According to ML-r2SCAN, La3Ta3InGe6Ir9 (space group P6/mmm) has an imaginary dielectric function ε_2 (interband only) at 0.5 eV of 36.6.
At the ML-r2SCAN level, LaRh2Pt3 (space group Cmmm, #65) shows an imaginary dielectric function ε_2 (interband only) at 0.5 eV of 79.
According to ML-r2SCAN, Ho3Rh2Pd (space group P4/mmm, #123) has an imaginary dielectric function ε_2 (interband only) at 0.5 eV of 68.
At the ML-r2SCAN level, Mg6NiPt5 (space group Immm, #71) shows an imaginary dielectric function ε_2 (interband only) at 0.5 eV of 42.4.
According to ML-r2SCAN, As2PdNb3 (space group Fmmm, #69) has an imaginary dielectric function ε_2 (interband only) at 0.5 eV of 64.
According to ML-r²SCAN+rVV10, MnTe2Br (space group Cm, #8) has an imaginary dielectric function ε_2 (interband only) at 0.5 eV of 13.6.
At the ML-r2SCAN level, Y3Ag6Ge5 (space group Immm, #71) shows an imaginary dielectric function ε_2 (interband only) at 0.5 eV of 43.8.
According to ML-r²SCAN+rVV10, Ca3Mn2Sb4 (space group P2_13, #198) has an imaginary dielectric function ε_2 (interband only) at 0.5 eV of 20.7.
According to ML-r2SCAN, YMg14Al7Pd4Au47 (space group Pmm2, #25) has an imaginary dielectric function ε_2 (interband only) at 0.5 eV of 121.
At the ML-r2SCAN level, PdMg3Sc (space group P2_1/m, #11) shows an imaginary dielectric function ε_2 (interband only) at 0.5 eV of 90.
At the ML-r2SCAN level, Rh2Ir9Pt (space group P4/mmm, #123) shows an imaginary dielectric function ε_2 (interband only) at 0.5 eV of 132.
According to ML-r2SCAN, Ca21Y2ZnIn8 (space group P4/mmm) has an imaginary dielectric function ε_2 (interband only) at 0.5 eV of 45.3.
According to ML-r2SCAN, MgTiIr (space group P4/nmm, #129) has an imaginary dielectric function ε_2 (interband only) at 0.5 eV of 24.0.
At the ML-r2SCAN level, Co3RuPd2 (space group R3m, #160) shows an imaginary dielectric function ε_2 (interband only) at 0.5 eV of 123.
At the ML-r2SCAN level, LaPd4Ir2 (space group P4_2/mnm, #136) shows an imaginary dielectric function ε_2 (interband only) at 0.5 eV of 91.
According to ML-r2SCAN, SrHfAl8GaSn3 (space group R3m, #160) has an imaginary dielectric function ε_2 (interband only) at 0.5 eV of 79.
At the ML-r2SCAN level, Ta3V7Ir8W2 (space group P1, #1) shows an imaginary dielectric function ε_2 (interband only) at 0.5 eV of 84.
At the ML-r²SCAN+rVV10 level, Sr4AsN (space group P2/m, #10) shows an imaginary dielectric function ε_2 (interband only) at 0.5 eV of 4.52.
At the ML-r2SCAN level, AlMoIrCu (space group Pmmm, #47) shows an imaginary dielectric function ε_2 (interband only) at 0.5 eV of 33.9.
According to ML-r2SCAN, MgNbB (space group Cmcm, #63) has an imaginary dielectric function ε_2 (interband only) at 0.5 eV of 34.9.
At the ML-r2SCAN level, BaPt2Bi2 (space group P4122) shows an imaginary dielectric function ε_2 (interband only) at 0.5 eV of 58.
At the ML-r2SCAN level, YMgNb2Al2 (space group P-3m1, #164) shows an imaginary dielectric function ε_2 (interband only) at 0.5 eV of 42.4.
At the ML-r2SCAN level, IrNi6 (space group Cmmm, #65) shows an imaginary dielectric function ε_2 (interband only) at 0.5 eV of 121.
According to ML-r2SCAN, NbAuTaIr (space group Pmmm, #47) has an imaginary dielectric function ε_2 (interband only) at 0.5 eV of 49.
At the ML-r2SCAN level, Pt2ZnGa (space group Fm-3m, #225) shows an imaginary dielectric function ε_2 (interband only) at 0.5 eV of 27.6.
At the ML-r2SCAN level, In2Cu3 (space group I4/mmm, #139) shows an imaginary dielectric function ε_2 (interband only) at 0.5 eV of 40.5.
At the ML-r2SCAN level, Zr2Ni3CuAl2 (space group P3m1, #156) shows an imaginary dielectric function ε_2 (interband only) at 0.5 eV of 38.5.
According to ML-r2SCAN, Co12Ni2AgSb3Pt6 (space group R-3m) has an imaginary dielectric function ε_2 (interband only) at 0.5 eV of 75.
According to ML-r2SCAN, LaAg2Bi4IrRh4 (space group C2, #5) has an imaginary dielectric function ε_2 (interband only) at 0.5 eV of 55.
At the ML-r2SCAN level, Hf2AgZn16 (space group R3m, #160) shows an imaginary dielectric function ε_2 (interband only) at 0.5 eV of 72.
At the ML-r2SCAN level, DyMg2In3 (space group Cmmm, #65) shows an imaginary dielectric function ε_2 (interband only) at 0.5 eV of 66.
At the ML-r2SCAN level, Ca2Mg2Rh3 (space group R-3m) shows an imaginary dielectric function ε_2 (interband only) at 0.5 eV of 49.